Learned estimates of DFT results for materials that may not exist (not simulated directly):

Sr3CoTaO7 (I4mm, no. 107)
functional: ML-r²SCAN+U and HSE06
(e31,f²/ε)_max: 4.36 GPa